Machine-learning estimates, not calculations

TiC(110) (rock salt structure)–Pd(111) interface by estimated r²SCAN+rVV10 (remark: this method has passed no lab check, and failed one on pairs that react) → work of separation 4.4 J/m²
tetragonal PaAs2(001) on an orthorhombic Ir2Si(010) substrate by estimated r²SCAN+rVV10 → work of separation 2.4 J/m²
Na(110) on KTaO3(110) (cubic perovskite structure) by estimated r²SCAN+rVV10 (remark: this method failed a lab check: a work of adhesion's change between two substrates) → work of separation 0.8 J/m²
tetragonal Ni3P(100) on a cubic Nb3Ge(110) substrate by estimated r²SCAN+rVV10 → work of separation 4.7 J/m²
orthorhombic ZrPtGe(101) on an orthorhombic Ru2Si(001) substrate by estimated r²SCAN+rVV10 → work of separation 3.9 J/m²
TiO2(101) (I41/amd) on an orthorhombic NaAlF4(010) substrate by estimated r²SCAN+rVV10 → work of separation 0.5 J/m²
Pm-3n Nb3Au(100) on P-3m1 Hf2N2S(01-11) by estimated r²SCAN+rVV10 (remark: this method failed a lab check: work of separation) → work of separation 2.1 J/m²
cubic RuAl(110) on a rhombohedral Al2O3(01-12) substrate by estimated r²SCAN+rVV10 (remark: this method failed a lab check: work of separation) → work of separation 1.5 J/m²
cubic BP(110) on an α-Mg3Sb2(01-11) substrate by estimated r²SCAN+rVV10 → work of separation 0.9 J/m²
Pm-3m Ti3AlN(111) on Fm-3m NiSi2(111) by estimated r²SCAN+rVV10 → work of separation 3.4 J/m²
Fd-3m LuIr2(110) on P-3m1 TiSe2(0001) by estimated r²SCAN+rVV10 → work of separation 1.7 J/m²
Pbcn Mo2C(101) on Pnma MoGe2(001) by estimated r²SCAN+rVV10 → work of separation 4.3 J/m²
hexagonal YGa2(0001) on an orthorhombic IrSi(011) substrate by estimated r²SCAN+rVV10 → work of separation 3.4 J/m²
pyrochlore Ca2Nb2O7(110) on a cubic CeO2(110) substrate by estimated r²SCAN+rVV10 → work of separation 1.4 J/m²
Al3Sc(111) on Ti2N(110) (anti-rutile structure) by estimated r²SCAN+rVV10 (remark: this method has passed no lab check, and failed one on pairs that react) → work of separation 3 J/m²
Cmcm NiB(111) on Fm-3m Rh2P(100) by estimated r²SCAN+rVV10 → work of separation 4.8 J/m²
hexagonal WB2(0001) on a fcc Co(111) substrate by estimated r²SCAN+rVV10 → work of separation 5.4 J/m²
tetragonal AgTaF6(001) on a monoclinic ScTaO4(010) substrate by estimated r²SCAN+rVV10 → work of separation 1 J/m²
cubic YH2(111) on a trigonal BaMg2Sb2(0001) substrate by estimated r²SCAN+rVV10 (remark: this method failed a lab check: work of separation) → work of separation 0.9 J/m²
I4/mcm W5Si3(100) on Pm-3m Ca3SnO(100) by estimated r²SCAN+rVV10 (remark: this method failed a lab check: work of separation) → work of separation 2 J/m²
Ni(111) on Ta-ended TaB2(0001) (aluminium diboride structure) by estimated r²SCAN+rVV10 (remark: this method has passed no lab check, and failed one on pairs that react) → work of separation 5.3 J/m²
hexagonal Re(0001) on a cubic InSb(111)A substrate by estimated r²SCAN+rVV10 (remark: this method failed a lab check: work of separation) → work of separation 2.2 J/m²
Pm-3m LuPd(110) on P63mc CdBr2(0001) [4H polytype] by estimated r²SCAN+rVV10 (remark: this method failed a lab check: work of separation) → work of separation 0.6 J/m²
Pnma NiGe(101) on P63/mmc C(0001) by estimated r²SCAN+rVV10 → work of separation 0.4 J/m²
Pnma YF3(010) on C2221 Y3TaO7(110) by estimated r²SCAN+rVV10 → work of separation 1.5 J/m²
tetragonal FePt(001) on a CsCl-type ThTe(110) substrate by estimated r²SCAN+rVV10 → work of separation 3.4 J/m²
orthorhombic Ti6Ge5(011) on a CrB-type NiB(110) substrate by estimated r²SCAN+rVV10 → work of separation 3.9 J/m²
Pm-3m Pd3Sn(110) on Fm-3m Na2Te(110) by estimated r²SCAN+rVV10 (remark: this method failed a lab check: work of separation) → work of separation 1.2 J/m²
monoclinic MgWO4(110) on an orthorhombic Ca2Si(001) substrate by estimated r²SCAN+rVV10 → work of separation 1.6 J/m²
hexagonal Sr(10-10) on an A15 Nb3Au(111) substrate by estimated r²SCAN+rVV10 → work of separation 2.2 J/m²
C2/m CoGe(110) on Fm-3m TbTe(100) by estimated r²SCAN+rVV10 → work of separation 1.7 J/m²
cubic NbC(100) on a rhombohedral Ti8C5(01-12) substrate by estimated r²SCAN+rVV10 → work of separation 4.2 J/m²